Q: What does ML-r²SCAN give for monoclinic EuSiAs₂P(101) surface [P2₁]?
A: The ionization potential is 4.1 eV.

Task: estimate the ML-r²SCAN result for the (0001) surface of Be3P2 [P63mc].
Answer: ionization potential 4.7 eV

Q: What does ML-r2SCAN+U give for monoclinic Na₃Cu₅O₄(10-1) surface [C2/m]?
A: The ionization potential is 3.9 eV.

Task: estimate the ML-r²SCAN result for monoclinic NaInCl₄(100) surface [C2/m].
Answer: ionization potential 8.2 eV

Q: What does ML-r2SCAN+rVV10 give for tetragonal Sr₂ZrO₄(112) surface [I4/mmm]?
A: The ionization potential is 4.8 eV.

Task: estimate the ML-r2SCAN+D4 result for orthorhombic TlTeBr(110) surface [Pnnm].
Answer: ionization potential 5.4 eV

Task: estimate the ML-r²SCAN result for monoclinic K₄Rb₂Ti₂O₇(10-1) surface [P2₁/c].
Answer: ionization potential 3.6 eV

Task: estimate the ML-r²SCAN result for cubic Ag₁₅P₃S₁₄(110) surface [I-43m].
Answer: ionization potential 5.6 eV

Task: estimate the ML-r2SCAN+rVV10 result for rhombohedral KYS₂(20-25) surface [R-3m].
Answer: ionization potential 4.9 eV

Q: What does ML-r²SCAN give for trigonal Li₂Ga₂Ru₂O₉(10-10) surface [P-3c1]?
A: The ionization potential is 5.8 eV.

Task: estimate the ML-r2SCAN+U+rVV10 result for the (111) surface of LiReO4 [Fd-3m].
Answer: ionization potential 8.3 eV

Q: What does ML-r²SCAN give for rhombohedral BaSrCaP₂O₈(0001) surface [R-3m]?
A: The ionization potential is 4.6 eV.

Q: What does ML-r2SCAN+rVV10 give for rhombohedral BiGa₃S₆(11-20) surface [R-3m]?
A: The ionization potential is 6.1 eV.

Q: What does ML-r²SCAN give for monoclinic SrCO₃(100) surface [P2₁]?
A: The ionization potential is 6.0 eV.

Q: What does ML-r²SCAN give for the (10-11) surface of Fr2Ga2Sb2O7 [P-3m1]?
A: The ionization potential is 4.6 eV.

Task: estimate the ML-r2SCAN+rVV10 result for triclinic NaTb₆Cd₃Fe₂AgS₁₆(010) surface [P-1] (remark: 4f levels left out).
Answer: ionization potential 5.6 eV

Q: What does ML-r2SCAN+rVV10 give for orthorhombic perovskite PrInO₃(100) surface (remark: 4f levels left out)?
A: The ionization potential is 6.0 eV.

Q: What does ML-r2SCAN+rVV10 give for the (13-1) surface of AgCu2Sc3O6 [C2/m]?
A: The ionization potential is 5.0 eV.

Q: What does ML-r²SCAN give for hexagonal Na₆AlAs₃(12-30) surface [P6₃/m]?
A: The ionization potential is 2.9 eV.

Task: estimate the ML-r2SCAN+rVV10 result for tetragonal K₂MgV₂O₇(101) surface [P4₂/mnm].
Answer: ionization potential 5.9 eV

Q: What does ML-r2SCAN+rVV10 give for monoclinic Au₂CaSnSe₂S₂(100) surface [C2]?
A: The ionization potential is 6.0 eV.

Task: estimate the ML-r²SCAN result for rhombohedral SrCS₃(11-20) surface [R3m].
Answer: ionization potential 5.6 eV

Task: estimate the ML-r²SCAN result for monoclinic Po₁₀Sn₃O₂₆(010) surface [P2/c].
Answer: ionization potential 6.2 eV

Q: What does ML-r²SCAN give for the (01-1) surface of CaGd4Te7 [P-1]?
A: The ionization potential is 5.2 eV.